Rough figures, taken from calculations and perturbed at random.

Applied to R-3m Al4C3(0001) on Fd-3m MgRh2O4(111), approximate r²SCAN+rVV10 with HSE06 band edges gives the valence offset (film less substrate) as 1.07 eV.
Q: What is the approximate r²SCAN+rVV10 with HSE06 band edges valence offset (film less substrate) for P42/mnm SnO2(100) on P-3m1 CaCd2Sb2(0001)? A: about -3.8 eV.
Evaluating the valence offset (film less substrate) for C2/c CaAl4O7(100) on P42/mnm MgF2(101) with approximate r²SCAN+rVV10 with HSE06 band edges gives 2.1 eV.
The approximate r²SCAN+rVV10 with HSE06 band edges functional places the valence offset (film less substrate) for PbSe (111) on a hexagonal ZnS (10-10) [4H polytype] substrate at about 2.05 eV.
